Learned estimates of DFT results (not calculations)

Zr₂BiRu (space group P4mm, #99); ML-r2SCAN; cohesive energy with SOC: 5.15 eV/atom
C₁₆H₂₄CoN₆O₁₂ (space group P1̄, #2); ML-r2SCAN+rVV10 shifted to the HSE06 gap; Abbe value: 31.9
ScGaF₄ (space group I4̄, #82); ML-r2SCAN; cohesive energy E_c: 4.99 eV/atom
RbZnInF₆ (space group P3̄1c, #163); ML-r2SCAN shifted to the HSE06 gap; static refractive index n(0): 1.404